Surrogate-model predictions

Formula & Theory & Remark & Work per unit area to separate the interface into two free surfaces [J/m²] \\
\hline
P-62m Pd2Si(0001) on P63/mmc Co(0001) & ML-estimated r²SCAN+rVV10 & - & 3.54 \\
YSe(100) deposited on PtGe$_{2}$(110) & ML-estimated r²SCAN+rVV10 & - & 1.57 \\
Fd-3m NdMg2(100) on Pmmn TaNi3(010) & ML-estimated r²SCAN+rVV10 & - & 3.81 \\
RuO$_{2}$(100) deposited on SrNb$_{2}$O$_{6}$(010) & ML-estimated r²SCAN+rVV10 & this method failed a lab check: work of separation & 1.29 \\
NbB(010) deposited on AlInN$_{2}$(010) [wurtzite (10-10)] & ML-estimated r²SCAN+rVV10 & this method failed a lab check: work of separation & 3.23 \\
MnTiO$_{3}$(10-14) deposited on NaNO$_{3}$(10-14) & ML-estimated r²SCAN+rVV10 & - & 0.91 \\
P4/mmm MnPt(110) on Fd-3m LaMg2(111) & ML-estimated r²SCAN+rVV10 & - & 2.88 \\
TiSi$_{2}$(111) (Fddd) deposited on MoGe$_{2}$(001) & ML-estimated r²SCAN+rVV10 & - & 3.22 \\
MnS(100) deposited on TaON(100) & ML-estimated r²SCAN+rVV10 & - & 1.15 \\
TaC(100) deposited on TmN(100) & ML-estimated r²SCAN+rVV10 & this method failed a lab check: work of separation & 1.48 \\
Cu$_{2}$HgSiTe$_{4}$(001) deposited on Na$_{3}$OCl(100) & ML-estimated r²SCAN+rVV10 & - & 0.86 \\
PbS(110) deposited on LaYO$_{3}$(110) & ML-estimated r²SCAN+rVV10 & - & 0.81 \\
P63/mmc Dy(0001) on Cmcm HfGe2(001) & ML-estimated r²SCAN+rVV10 & - & 2.78 \\
Mo$_{3}$Si(100) deposited on PtTe(0001) & ML-estimated r²SCAN+rVV10 & - & 2.23 \\
Fm-3m Ni(111) on R-3m RbHoS2(10-11) & ML-estimated r²SCAN+rVV10 & this method failed a lab check: work of separation & 1.06 \\
Gd$_{2}$BiO$_{2}$(001) deposited on cubic NbN(100) & ML-estimated r²SCAN+rVV10 & - & 2.05 \\